# Properties predicted by machine learning (not first-principles results)

When Au1 Pd4 Sr2 Zn3 (space group No. 115) is calculated with ML-DFT-r2SCAN, the shear modulus of elasticity is 23 GPa.
We ran ML-r2SCAN+rVV10 with HSE06 band edges on the cubic SrF₂ (111)/monoclinic ScAl₃N₄ (010) [wurtzite (11-20)] heterojunction and found that its valence band offset (film relative to the substrate) is -4.3 eV.
We ran ML-HSE06 with spin–orbit coupling on the interface of GaAs with Al₀.₂₅Ga₀.₇₅As₀.₁₈₇₅Sb₀.₈₁₂₅, pseudomorphic on InP(001) (remark: this method failed a lab check) and found that its valence band offset (first layer relative to the second layer) is -0.4 eV.
We ran ML-DFT-r2SCAN on Ba1 Ca4 Cu2 N4 (space group No. 130) and found that its electron band mass is 0.8 m0.
When Pt5CuGe4 (space group P4/mmm) is calculated with ML-DFT-r2SCAN, the K0 is 171 GPa.
When La4 Mg1 O7 (space group No. 225) is calculated with ML-DFT-HSE06, the electronic part of the relative permittivity (εel) is 3.9.
We ran ML-DFT-r2SCAN on amorphous Si-Y-La-Al-O (cation ratio Si:Y:La:Al = 71:13:10:6) (remark: a learned potential made the glass) and found that its predicted bandgap with tail states is 4.6 eV.
We ran ML-DFT-r2SCAN on Al4 Ru2 Zn1 (space group No. 227) and found that its predicted bandgap energy is 0.0 eV.
When the (211) surface of sodalite-type tetracalcium trialuminate is calculated with ML-r2SCAN+rVV10, the valence band maximum below the vacuum level is 4.7 eV.
When monolayer antimonene on Ni(111) is calculated with ML-r2SCAN+rVV10, the Wad (unrelaxed) is 1.6 J/m².
When C6H16Ag2Br4N2 (space group P21/c) is calculated with ML-r2SCAN+rVV10, the ΔEf is -0.3 eV per atom.
We ran ML-r2SCAN with hybrid band edges on amorphous Lu0.6Si0.4O1.7 on InGaAs2 (remark: a learned potential made the glass; this method failed a lab check) and found that its conduction band offset (insulator relative to the semiconductor) is 3.4 eV.
When the (010) surface of Ca1 O5 Sn2 (space group No. 2) (from the bulk band edges) is calculated with ML-DFT-r2SCAN, the valence band maximum below the vacuum level is 7.0 eV.
We ran ML-DFT-HSE06 on H8 N3 Na1 (space group No. 20) and found that its electronic part of the relative permittivity (εel) is 2.4.
When BaSc3Sb3S (space group P4/mmm) is calculated with ML-DFT-r2SCAN, the ΔEf is -1.4 eV per atom.
We ran ML-r2SCAN+rVV10 on the (100) surface of Bi1 Hg1 Sr3 (space group No. 11) and found that its work function is 2.7 eV.
When amorphous Sr₃₆.₅Si₁₀.₉O₄₁N₁₁.₆ is calculated with ML-r2SCAN+rVV10 (remark: a learned potential made the glass), the Young modulus is 64 GPa.
When amorphous PSe is calculated with ML-DFT-r2SCAN (remark: a learned potential made the glass), the dielectric constant κ (static) is 8.
We ran ML-r2SCAN+rVV10 on O2 S1 Se1 Sr4 (space group No. 10) and found that its hole effective mass mp* is 1.1 m0.
When amorphous Zn59Al28Hf13 oxide is calculated with ML-DFT-r2SCAN (remark: a learned potential made the glass), the dielectric constant κ (static) is 12.
When the Os (101̄0)–ML HfS₂ interface is calculated with ML-r2SCAN+rVV10 with HSE06 band edges (remark: this method failed a lab check), the n-SBH is 0.6 eV.
When amorphous Zr/Hf-doped In₂O₃ (13 cation % Zr and 9 cation % Hf) is calculated with ML-r2SCAN+rVV10 (remark: a learned potential made the glass), the Young modulus is 113 GPa.
When Ge1 In1 N3 Zn1 (space group No. 217) (temperature: 300) is calculated with ML-DFT-r2SCAN, the isotropic average of the lattice thermal conductivity tensor at 300 K without isotopic disorder (phonon Boltzmann equation, r2SCAN meta-GGA) is 51 W/m·K.
We ran ML-DFT-r2SCAN on Bi8 Se3 (space group No. 166) and found that its shear modulus of elasticity is 16 GPa.